Estimates for ideal, clean interfaces

Calculations on Pb(110)/Cu2CdSnTe4(001) with ML-r2SCAN+rVV10 (remark: this method failed a lab check: work of separation) yield a work of separation W_sep of 0.55 J m⁻².